Surrogate-model predictions

Formula, Functional, Remark, Work of separation [J m⁻²]
trigonal SiTe₂(011̄1)/tetragonal Dy₂O₂Te(102) stack, surrogate r2SCAN+rVV10, this method failed a lab check: work of separation, 0.55
film of CuZn(110) on MgF₂(110), surrogate r2SCAN+rVV10, this method failed a lab check: a work of adhesion's change between two substrates, 0.47